Task: estimate the ML-r2SCAN+U result for KCoF3 (Pnma, no. 62).
Answer: incompressibility 68 GPa

Task: estimate the ML-DFT (r2SCAN) result for Y2Hg5O8 (Immm, no. 71).
Answer: incompressibility 92 GPa

Task: estimate the ML-r2SCAN+rVV10 result for amorphous Si–Zr–Ca–Ti–O–N (18.2 at.% Si, 9.5 at.% Zr, 8.7 at.% Ca, 1.5 at.% Ti, 51.5 at.% O and 10.5 at.% N) (remark: a learned potential made the glass).
Answer: ΔEf -2.92 eV/atom

Q: What does ML-hybrid DFT (HSE06) give for AcBiO4 (Cmc2_1, no. 36)?
A: The estimated VBM–CBM gap is 2.13 eV.

Q: What does ML-DFT (r2SCAN) give for amorphous Si–La–O–N (21.9 at.% Si, 16.5 at.% La, 48.1 at.% O and 13.6 at.% N) (remark: a learned potential made the glass)?
A: The estimated electronic gap counting tail states is 3.46 eV.

Task: estimate the ML-DFT (r2SCAN) result for Ni7Ge16Rh2W7 (Pmn21).
Answer: plasma frequency ωp 2.29 eV

Q: What does ML-r2SCAN+rVV10 give for R-3m RbNdS2(10-14) on Fddd TiSi2(001) (remark: this method failed a lab check)?
A: The ideal work of separation is 0.92 J m-2.

Task: estimate the ML-DFT (r2SCAN) result for LaTaAsO (P4/nmm, no. 129).
Answer: bulk resistivity at room temperature 50 μΩ·cm

Q: What does ML-r2SCAN+rVV10 give for a Pd2PTe2(11-20) slab (P6_3/mmc, no. 194)?
A: The surface energy per unit area is 0.70 J m-2.

Q: What does ML-HSE06 + SOC give for the Ga0.6875Al0.3125N/In0.25Al0.1875Ga0.5625N interface, pseudomorphic on GaN(10−10) (remark: this method failed a lab check)?
A: The ΔEv (Al0.3125Ga0.6875N relative to In0.25Al0.1875Ga0.5625N) is -0.27 eV.

Q: What does ML-r2SCAN+rVV10 give for Fm-3m NaF(100) on I-42d AgInS2(101) (remark: this method failed a lab check)?
A: The ideal work of separation is 0.31 J m-2.

Task: estimate the ML-r2SCAN+rVV10 with HSE06 band edges result for a hexagonal Zr(0001)/hexagonal CdS(10-10) Schottky contact (remark: this method failed a lab check).
Answer: φBn 0.09 eV

Q: What does ML-r2SCAN+rVV10 give for the (Ca_Sn + Sn_Ca) defect complex in CaSnBi2 (P4/mmm, no. 123) (charge: 0)?
A: The E_f (close antisite pair) is 0.35 eV.

Q: What does an ML model of a dielectric-dependent hybrid + SOC give for the β-Al0.75In0.5Ga0.75O3/β-Al1.25In0.25Ga0.5O3 interface, pseudomorphic on β-Ga2O3(010) (remark: this method failed a lab check)?
A: The ΔEc (β-Al1.25In0.25Ga0.5O3 relative to β-Al0.75In0.5Ga0.75O3) is 0.80 eV.

Task: estimate the ML-r2SCAN+rVV10 result for the cubic LuPd(110)/monoclinic Te2O5(100) interface (remark: this method failed a lab check).
Answer: ideal work of separation 4.69 J m-2

Task: estimate the ML-DFT (r2SCAN) result for a VRh4(120) slab (I4/m, no. 87).
Answer: surface energy per unit area 2.62 J m-2

Task: estimate the ML-hybrid DFT (HSE06) result for Ag3CrF8 (C222).
Answer: estimated VBM–CBM gap 0.00 eV

Q: What does ML-DFT (r2SCAN) give for a Sr3Pt2RhO9(001) slab (Pnma, no. 62)?
A: The electron work function is 4.67 eV.

Task: estimate the ML-DFT (r2SCAN) result for RbBaCoH6 (F-43m, no. 216).
Answer: effective hole mass 48 m_0

Task: estimate the ML-DFT (r2SCAN) result for Ga and Cr on each other's sites in Cr5Ga3 (I4/mcm) (charge: 0).
Answer: E_f (close antisite pair) 0.92 eV

Task: estimate the ML-r2SCAN+U+rVV10 result for Tl3MnCl5 (I4/mcm, no. 140).
Answer: electron effective mass m* 1.21 m_0

Task: estimate the ML-DD-r2SCANH with spin-orbit coupling result for PrTa2Ge3BO12 (P3_1, no. 144) (remark: 4f levels left out).
Answer: estimated VBM–CBM gap 4.96 eV

Task: estimate the ML-DFT (r2SCAN) result for a neutral vacant O site (Vac_O) in Ca6Cd8Si3O20 (Pnma, no. 62) (oxygen chemical potential at its upper limit).
Answer: formation enthalpy 3.77 eV

Q: What does ML-DFT (r2SCAN) give for Mg6Zr2P (R-3m, no. 166)?
A: The estimated VBM–CBM gap is 0.00 eV.